Machine-learning estimates, not calculations

Within estimated hybrid DFT (HSE06), a sulfur–carbon defect pair (S<sub>O</sub>–C<sub>O</sub>) in α-Al<sub>2</sub>O<sub>3</sub> is found to have an E<sub>bind</sub> for C<sub>O</sub><sup>1+</sup> + S<sub>O</sub><sup>0</sup> ⇌ (C<sub>O</sub>–S<sub>O</sub>)<sup>1+</sup> (> 0 is attractive) of 1.62 eV.
A copper–copper defect pair (Cu<sub>i</sub>–Cu<sub>i</sub>) in monoclinic HfO<sub>2</sub> was studied in ML-estimated hybrid DFT (HSE06), where its E<sub>bind</sub> for Cu<sub>i</sub><sup>1-</sup> + Cu<sub>i</sub><sup>1+</sup> ⇌ (Cu<sub>i</sub>–Cu<sub>i</sub>)<sup>0</sup> (> 0 is attractive) equals 1.02 eV.
Within ML-predicted hybrid DFT (HSE06), Ta on Zr's site next to W on Zr's site in monoclinic ZrO2 in P21/c is found to have an E<sub>bind</sub> for Ta<sub>Zr</sub><sup>1+</sup> + W<sub>Zr</sub><sup>1+</sup> ⇌ (Ta<sub>Zr</sub>–W<sub>Zr</sub>)<sup>2+</sup> (> 0 is attractive) of -0.08 eV.
Within ML-predicted hybrid DFT (HSE06), a tellurium–magnesium defect pair (Te<sub>N</sub>–Mg<sub>Ga</sub>) in wurtzite GaN (remark: shallow levels aren't counted) is found to have a charge-state transition level (2+/1+) referenced to the VBM of 0.29 eV.
Within surrogate hybrid DFT (HSE06), a manganese–aluminum defect pair (Mn<sub>Zr</sub>–Al<sub>Hf</sub>) in ZrHfO<sub>4</sub> in Pc (alloy with ordered site occupancy) is found to have an E<sub>bind</sub> for Fermi energy at mid-gap (> 0 is attractive) of 0.1 eV.
A chromium–sulfur defect pair (Cr<sub>i</sub>–S<sub>C</sub>) in 4H-SiC was studied in ML-hybrid DFT (HSE06), where its E<sub>bind</sub> for S<sub>C</sub><sup>0</sup> + Cr<sub>i</sub><sup>0</sup> ⇌ (S<sub>C</sub>–Cr<sub>i</sub>)<sup>0</sup> (> 0 is attractive) equals 1.19 eV.
Ca on Al's site next to interstitial Cl in wurtzite AlN in P63mc was studied in estimated hybrid DFT (HSE06), where its E<sub>bind</sub> for Ca<sub>Al</sub><sup>0</sup> + Cl<sub>i</sub><sup>1+</sup> ⇌ (Ca<sub>Al</sub>–Cl<sub>i</sub>)<sup>1+</sup> (> 0 is attractive) equals 0.74 eV.
A vacancy–tellurium defect pair (V<sub>O</sub>–Te<sub>O</sub>) in α-quartz GeO<sub>2</sub> in P3<sub>1</sub>21 was studied in estimated hybrid DFT (HSE06) (remark: shallow levels aren't counted), where its charge-state transition level (4+/3+) referenced to the VBM equals 0.55 eV.
Interstitial ruthenium diffusion in hexagonal BN (+3 charge state) was studied in ML-predicted hybrid DFT (HSE06), where its migration barrier equals 0.9 eV.
As on C's site next to Cl on C's site in C in Fd-3m was studied in ML-predicted hybrid DFT (HSE06) (remark: shallow levels aren't counted), where its charge-state transition level (1−/2−) referenced to the VBM equals 4.65 eV.